Surrogate-model predictions

compound, functional, work of separation W_sep [J m⁻²]
film of cubic ScAs (100) on hexagonal MgB2 (0001), estimated r2SCAN+rVV10, 2.3
film of hexagonal WN (0001) on cubic LaPt2 (111), estimated r2SCAN+rVV10, 4.9
film of hexagonal YB2 (10-11) on cubic NiAl (110), estimated r2SCAN+rVV10, 2.5
film of orthorhombic Ba2ZnBi2 (110) on rhombohedral Ba2NF (0001), estimated r2SCAN+rVV10, 0.7